Machine-learning estimates for real and hypothetical materials.

We ran ML-RPBE on the (010) surface plane of Rh<sub>3</sub>Zn<sub>2</sub>Si (Cmmm, orthorhombic) and found that its RPBE-calculated nitrogen adsorption energy ΔE_N* is 0.83 eV. We ran ML-DFT-r2SCAN on the (01-11) surface plane of Sr<sub>7</sub>CaN<sub>3</sub> (P3m1, trigonal) and found that its r²SCAN ΔE<sub>ads</sub>(Cl) is -3.34 eV. We ran an ML model of the study of adsorption in HSE06+D4 (starting from r2SCAN's structures) on the (20-1) surface plane of titanium disulfide (TiS<sub>2</sub>) (C2/m, monoclinic) and found that its energy change on sulfur adsorption using the HSE06 hybrid functional with Grimme's D4 dispersion is 0.66 eV. We ran ML-RPBE on the (113) surface of MoMnCo2 (P4/mmm) and found that its OH adsorption energy (RPBE) is -0.86 eV.